Rough figures, taken from calculations and perturbed at random.

The approximate r2SCAN+rVV10 with HSE06 band edges value of the Schottky barrier height for electrons for Zn(0001) on Sc2O3(110) (bixbyite structure) is 1.8 eV.
Modelling trigonal Co2AlSi2(0001) deposited on cubic Si(111) (remark: this method failed a lab check: a barrier's change between two metals on one substrate) with approximate r2SCAN+rVV10 with HSE06 band edges, one finds that the Schottky barrier height for electrons is 0.11 eV.
This section concerns tetragonal CuAl2(211) deposited on cubic CdTe(110) (remark: this method failed a lab check: a barrier's change between two metals on one substrate), whose Schottky barrier height for electrons in approximate r2SCAN+rVV10 with HSE06 band edges is about -0.24 eV.
For the VSi2–InAlP2(110) interface (remark: this method failed a lab check: a barrier's change between two contacts on one III–V crystal; this method failed a lab check: a barrier's change between two nitrides or other such compounds on Si or Ge), the Schottky barrier height for electrons expected from approximate r2SCAN with HSE06 band edges is 1.07 eV.
Density functional theory with approximate r2SCAN with HSE06 band edges puts the Schottky barrier height for electrons for the TiRe–GaN(0001) interface (remark: this method failed its lab check) at about 0.40 eV.
The entry for orthorhombic TiSi(210) deposited on tetragonal Zr3GeO8(001) (remark: this method failed a lab check: a barrier's change between two metals on one substrate) records the approximate r2SCAN+rVV10 with HSE06 band edges Schottky barrier height for electrons as 1.49 eV.
Next is the NiSi–c-BN(001) interface (remark: this method failed its lab check), where approximate r2SCAN with HSE06 band edges puts the Schottky barrier height for electrons at about 2.8 eV.
For the Schottky barrier height for electrons of the TaMoN–Cd2SeTe(110) interface (remark: this method failed its lab check), approximate r2SCAN with HSE06 band edges yields about -0.02 eV.
The approximate r2SCAN with HSE06 band edges result for the Schottky barrier height for electrons of the Sc3Si5–Si(110) interface, with interfacial Ti (remark: this method failed its lab check) is 0.37 eV.
For the Schottky barrier height for electrons of R-3m Sb(0001) on Fd-3m La2Zr2O7(110) (remark: this method failed a lab check: a barrier's change between two metals on one substrate), approximate r2SCAN+rVV10 with HSE06 band edges yields about 2.98 eV.
In the case of P21/m ZrTe3(10-1) on I-42d CuAlSe2(110) (remark: this method failed a lab check: a barrier's change between two metals on one substrate), the Schottky barrier height for electrons from approximate r2SCAN+rVV10 with HSE06 band edges is about 1.67 eV.
If approximate r2SCAN+rVV10 with HSE06 band edges is used for Fm-3m LaMg3(110) on R-3m B6P(10-11) (remark: this method failed a lab check: a barrier's change between two metals on one substrate), the resulting Schottky barrier height for electrons is about 1.3 eV.
The approximate r2SCAN with HSE06 band edges Schottky barrier height for electrons for the Nb3Ir–H-terminated diamond(110) interface (remark: this method failed its lab check) is 5.3 eV.
Note that the approximate r2SCAN+rVV10 with HSE06 band edges Schottky barrier height for electrons for bct Pa(110) deposited on hexagonal CdS(0001)A (remark: this method failed a lab check: a barrier's change between two metals on one substrate) is -0.02 eV.
In approximate r2SCAN with HSE06 band edges, the Schottky barrier height for electrons associated with V3Ge on ZnO(000-1) (remark: this method failed its lab check) is about -0.37 eV.
For Cr(110) on top of Li2SiO3(100), approximate r2SCAN+rVV10 with HSE06 band edges gives the Schottky barrier height for electrons as 2.8 eV.
For the YB2–AlGaN2(10-10) interface (remark: this method failed its lab check), the Schottky barrier height for electrons at the approximate r2SCAN with HSE06 band edges level of theory is 1.82 eV.
